Values estimated by a neural network for known or invented materials

According to ML-r2SCAN+rVV10 with HSE06 band edges, the MgH2 (101) (P4_2/mnm)/InP (111)B (F-43m) heterojunction, fit 4 has a valence offset (film less substrate) of -1.99 eV. At the ML-r2SCAN+rVV10 with HSE06 band edges level, P-3m1 PtS2(0001) on Fddd Sc2Se3(001) shows a valence offset (film less substrate) of -0.59 eV. At the ML-r2SCAN+rVV10 with HSE06 band edges level, the HfZrO4 (001) (P-1) [baddeleyite (001)]/MgF2 (110) (P4_2/mnm) heterojunction shows a valence offset (film less substrate) of 2.76 eV. At the ML-r2SCAN+rVV10 with HSE06 band edges level, the GeSe (001) (Pnma)/ZnCN2 (110) (I-42d) heterojunction shows a valence offset (film less substrate) of 1.93 eV. According to ML-r2SCAN+rVV10 with HSE06 band edges, the CuI (100) (F-43m)/BeTe (100) (F-43m) heterojunction, fit 2 has a valence offset (film less substrate) of 0.02 eV. According to ML-r2SCAN+rVV10 with HSE06 band edges, the GaF3 (01-12) (R-3c)/Mg2Sn (110) (Fm-3m) heterojunction has a valence offset (film less substrate) of -6.78 eV. According to ML-r2SCAN+rVV10 with HSE06 band edges, the PbI2 (0001) (P6_3mc) [4H polytype]/K2O (111) (Fm-3m) heterojunction has a valence offset (film less substrate) of -1.99 eV. At the ML-r2SCAN+rVV10 with HSE06 band edges level, the AlN (10-10) (P6_3mc)/InS (010) (Pnnm) heterojunction shows a valence offset (film less substrate) of -1.68 eV.